Estimates from a network trained on simulations for possibly hypothetical materials (not first-principles results):

ML-r2SCAN run on AuCr/amorphous HfO2 interface, interfacial oxygen 2 nm⁻² (remark: a learned potential made the glass) finished: work of separation with slabs frozen at the interface geometry = 2.33 J m⁻²
ML-r2SCAN run on ZrRh/amorphous Al2O3 interface (remark: a learned potential made the glass) finished: work of separation with slabs frozen at the interface geometry = 2.92 J m⁻²
ML-r2SCAN run on crystalline YZr/amorphous ZrO2 interface, interfacial oxygen 4.5 nm⁻² (remark: a learned potential made the glass) finished: work of separation with slabs frozen at the interface geometry = 4.34 J m⁻²
ML-r2SCAN run on crystalline Zr3WN4 on amorphous HfO2 (remark: a learned potential made the glass) finished: work of separation with slabs frozen at the interface geometry = 1.77 J m⁻²
ML-r2SCAN run on HfSb on amorphous HfO2 (remark: a learned potential made the glass) finished: work of separation with slabs frozen at the interface geometry = 1.60 J m⁻²
ML-r2SCAN run on Ba3Pt/amorphous HfO2 interface (remark: a learned potential made the glass) finished: work of separation with slabs frozen at the interface geometry = 2.14 J m⁻²
ML-r2SCAN run on Pt3Ag/amorphous SiO2 interface (remark: a learned potential made the glass) finished: work of separation with slabs frozen at the interface geometry = 0.41 J m⁻²
ML-r2SCAN run on crystalline Zr3NbN4 on amorphous HfSiO4 (remark: a learned potential made the glass) finished: work of separation with slabs frozen at the interface geometry = 1.37 J m⁻²
ML-r2SCAN run on crystalline W3MoN4/amorphous SiO2 interface (remark: a learned potential made the glass) finished: work of separation with slabs frozen at the interface geometry = 0.67 J m⁻²
ML-r2SCAN run on BeRu/amorphous HfO2 interface (remark: a learned potential made the glass) finished: work of separation with slabs frozen at the interface geometry = 2.98 J m⁻²
ML-r2SCAN run on largely disordered Tl3Mg/amorphous Al2O3 interface, interfacial oxygen 7 nm⁻² (remark: a learned potential made the glass) finished: work of separation with slabs frozen at the interface geometry = 2.73 J m⁻²
ML-r2SCAN run on crystalline Nb3Ru/amorphous Al2O3 interface (remark: a learned potential made the glass) finished: work of separation with slabs frozen at the interface geometry = 2.91 J m⁻²
ML-r2SCAN run on crystalline Pt3Ru/amorphous SiO2 interface (remark: a learned potential made the glass) finished: work of separation with slabs frozen at the interface geometry = 0.55 J m⁻²
ML-r2SCAN run on crystalline NbTiC2/amorphous HfSiO4 interface, interfacial oxygen 7 nm⁻² (remark: a learned potential made the glass) finished: work of separation with slabs frozen at the interface geometry = 1.52 J m⁻²
ML-r2SCAN run on crystalline RuTi/amorphous ZrO2 interface, interfacial oxygen 2 nm⁻² (remark: a learned potential made the glass) finished: work of separation with slabs frozen at the interface geometry = 4.11 J m⁻²
ML-r2SCAN run on crystalline Lu3Co/amorphous HfSiO4 interface (remark: a learned potential made the glass) finished: work of separation with slabs frozen at the interface geometry = 3.40 J m⁻²
ML-r2SCAN run on crystalline Ta3Cu on amorphous HfO2 (remark: a learned potential made the glass) finished: work of separation with slabs frozen at the interface geometry = 3.37 J m⁻²
ML-r2SCAN run on crystalline Pt3TaN4 on amorphous Al2O3 with 4.5 O/nm² between them (remark: a learned potential made the glass) finished: work of separation with slabs frozen at the interface geometry = 2.91 J m⁻²
ML-r2SCAN run on crystalline IrTa/amorphous Al2O3 interface (remark: a learned potential made the glass) finished: work of separation with slabs frozen at the interface geometry = 3.35 J m⁻²
ML-r2SCAN run on Y3Ba on amorphous HfO2 (remark: a learned potential made the glass) finished: work of separation with slabs frozen at the interface geometry = 3.15 J m⁻²
ML-r2SCAN run on InPt on amorphous HfSiO4 with 2 O/nm² between them (remark: a learned potential made the glass) finished: work of separation with slabs frozen at the interface geometry = 1.29 J m⁻²
ML-r2SCAN run on HfMo on amorphous ZrO2 with 2 O/nm² between them (remark: a learned potential made the glass) finished: work of separation with slabs frozen at the interface geometry = 4.03 J m⁻²
ML-r2SCAN run on Ta3Cu/amorphous HfO2 interface, interfacial oxygen 7 nm⁻² (remark: a learned potential made the glass) finished: work of separation with slabs frozen at the interface geometry = 2.98 J m⁻²
ML-r2SCAN run on V3Tl/amorphous HfSiO4 interface (remark: a learned potential made the glass) finished: work of separation with slabs frozen at the interface geometry = 0.64 J m⁻²